Estimated by a model fitted to DFT

Calculations on MoO$_3$ (100) on top of Sm$_2$O$_2$Se (01$\bar{1}$1) with estimated r2SCAN+rVV10 yield a work of interfacial separation of 0.77 J m-2.